Machine-learning estimates, not calculations

{"compound": "fcc Ag(110)/cubic CdS(100) junction", "method": "ML-r2SCAN+rVV10", "remark": "this method failed a lab check: work of separation", "separation work [J/m^2]": 1.1}
{"compound": "cubic YPd3(110)/orthorhombic Ti9Se2(010) junction", "method": "ML-r2SCAN+rVV10", "separation work [J/m^2]": 2.9}
{"compound": "P4/mmm MnIr(112) on Fm-3m TiC(100)", "method": "ML-r2SCAN+rVV10", "separation work [J/m^2]": 3}
{"compound": "hexagonal Tm(0001)/hexagonal Pt2B(0001) junction", "method": "ML-r2SCAN+rVV10", "separation work [J/m^2]": 4.6}
{"compound": "cubic DyH2(110)/orthorhombic Ag3Sn(100) junction", "method": "ML-r2SCAN+rVV10", "separation work [J/m^2]": 1.4}
{"compound": "tetragonal Ti5Te4(110)/cubic TiC(100) junction", "method": "ML-r2SCAN+rVV10", "separation work [J/m^2]": 0.9}
{"compound": "orthorhombic Cu2GeTe3(101)/cubic Li2Se(111) junction", "method": "ML-r2SCAN+rVV10", "remark": "this method failed a lab check: work of separation", "separation work [J/m^2]": 0.5}
{"compound": "tetragonal AgAlSe2(101)/tetragonal K2PtCl4(100) junction", "method": "ML-r2SCAN+rVV10", "separation work [J/m^2]": 0.2}